Crystal, Symmetry, System, Theory, Remark, Result
Bi₂Mn₃Y, P4mm, -, ML-r2SCAN, -, ΔHf -0.26 eV/atom
Co₅Se₂₄Ti₁₀, Pc, (100) face, an ML model of the study of adsorption in HSE06 (starting from r²SCAN+rVV10's structures), -, energy of adsorption of CO from the Heyd–Scuseria–Ernzerhof (HSE06) functional -0.97 eV
Ca3NdRu2O9, P63/m, -, ML-r2SCAN, without LO-TO splitting, highest optical phonon frequency at Γ 756 1/cm
ordered Hg₀.₅Zn₀.₅Te, I4̄2d, -, ML-r2SCAN, -, mh* 0.46 m_e
Bi₂FeO₆Sr, R3, -, ML-r²SCAN+U and HSE06, -, total (electronic + ionic) dielectric constant 33.3
film of wurtzite-stannite Cu₂ZnSiS₄(010) on rock-salt MgO(100), -, -, ML-r²SCAN+rVV10, this method failed a lab check, work of separation 0.40 J/m2
Al₀.₀₆₂₅Ga₀.₉₃₇₅As₀.₅Sb₀.₅/In₀.₅Al₀.₅As₀.₇₅Sb₀.₂₅ heterojunction (substrate: InP(001)), -, -, ML-HSE06 + SOC, this method failed a lab check, CBM of In₀.₅Al₀.₅As₀.₇₅Sb₀.₂₅ relative to Al₀.₀₆₂₅Ga₀.₉₃₇₅As₀.₅Sb₀.₅ 0.03 eV
CuZn(110)/In₂O₃(0001) (corundum structure), -, -, ML-r²SCAN+rVV10 with HSE06 band edges, -, Schottky barrier to the conduction band -0.27 eV